Surrogate-model predictions

With ML-predicted HSE06, we obtain for the vacancy complexed with substitutional vanadium in diamond-cubic germanium (Fd-3m, No. 227) (remark: shallow levels aren't counted) a transition level above valence band (-1/-2) of 0.47 eV.

Calculations on the Ti_Al-Li_i complex in corundum (Al2O3) with estimated HSE06 (remark: shallow levels aren't counted) yield a ε(+1/0) above the valence band maximum of 5.41 eV.

Calculations on N on O's site next to Y on Si's site in α-quartz SiO2 (P3221) with ML-predicted HSE06 (remark: shallow levels aren't counted) yield a +2/+1 charge-state transition energy above the VBM of 1.33 eV.

Calculations on the Ti-on-C substitution immediately neighbouring a single O atom replacing C in diamond (C) with ML-estimated HSE06 (remark: shallow levels aren't counted) yield a +2/+1 level, VBM-referenced of 0.2 eV.

With surrogate HSE06, we obtain for the F-on-N substitution and one Br atom in place of a host N atom side by side in bulk hexagonal BN (remark: shallow levels aren't counted) a E(+4/+2) − E_VBM of 1.16 eV.

With ML-predicted HSE06, we obtain for Li on Ga's site next to interstitial C in β-Ga2O3 (remark: shallow levels aren't counted) a ε(+2/+1) above the valence band maximum of 1.19 eV.

With ML-predicted HSE06, we obtain for a single N atom replacing O with a single Fe interstitial as its nearest neighbour in HfZrO4 (Pc) (an ordered alloy) (remark: shallow levels aren't counted) a transition level above valence band (+3/+2) of 1.44 eV.

Calculations on the Mn_i defect directly beside N on the As sublattice in zinc-blende GaAs with ML-HSE06 (remark: shallow levels aren't counted) yield a transition level for +2/+1 relative to the VBM of 0.18 eV.

Calculations on a single Si atom replacing Al in the first coordination shell of Na at a site normally held by La in rhombohedral LaAlO3 with ML-HSE06 (remark: shallow levels aren't counted) yield a ε(+1/0) referenced to the valence band edge of 0.29 eV.

Calculations on the B_Zn-Ti_Zn complex in zinc-blende ZnTe with estimated HSE06 (remark: shallow levels aren't counted) yield an energy of the +1/0 transition above the valence band top of 1.87 eV.

With surrogate HSE06, we obtain for the O interstitial immediately neighbouring substitutional Mg on the Zr site in baddeleyite (ZrO2) (remark: shallow levels aren't counted) an energy of the -2/-4 transition above the valence band top of 2.93 eV.

Calculations on Au substituting for Ge with the Zn_Ge substitutional defect as its nearest neighbour in zinc-blende SiGe (F-43m) (an ordered alloy) with ML-predicted HSE06 (remark: shallow levels aren't counted) yield a -1/-2 level, VBM-referenced of 0.46 eV.

With ML-estimated HSE06, we obtain for a complex of Cd substituting for Ca and a H_i interstitial in fluorite CaF2 (remark: shallow levels aren't counted) a transition level above valence band (-1/-3) of 9.13 eV.

With ML-predicted HSE06, we obtain for the C monovacancy next to Pd occupying one Si site in 3C-SiC (F-43m) (remark: shallow levels aren't counted) a 0/-1 ionization level above the VBM of 2.08 eV.

With surrogate HSE06, we obtain for the Ag_Si-Ta_Si pair in β-Si3N4 (P63/m) (remark: shallow levels aren't counted) a +1/0 level, VBM-referenced of 0.37 eV.

With surrogate HSE06, we obtain for a Co_i interstitial beside tin on the hafnium site in monoclinic HfO2 (remark: shallow levels aren't counted) a ε(+3/+2) above the valence band maximum of 1.35 eV.

Calculations on a nearest-neighbor pair of a zirconium atom occupying an yttrium site and a Sc_Y substitution in cubic Y2O3 (Ia-3) with ML-predicted HSE06 (remark: shallow levels aren't counted) yield a ε(+1/0) above the valence band maximum of 5.07 eV.

Calculations on the first-neighbour pair formed by C at a site normally held by N and a single Ag atom replacing Al in wurtzite AlN with surrogate HSE06 (remark: shallow levels aren't counted) yield a +5/+4 charge-state transition energy above the VBM of 0.14 eV.

Calculations on the Ca_La-Sn_La complex in hexagonal La2O3 (P-3m1) with surrogate HSE06 (remark: shallow levels aren't counted) yield a -2/-4 level relative to the VBM of 4.96 eV.

With ML-HSE06, we obtain for the Ag-on-Si substitution immediately neighbouring N substituting for Si in silicon (remark: shallow levels aren't counted) a E(+1/0) − E_VBM of 0.19 eV.